Estimated by a model fitted to DFT

* cubic PtAl (110)/monoclinic Nb2Se (001) interface: ML-estimated r2SCAN+rVV10 work of separation 1.64 J/m²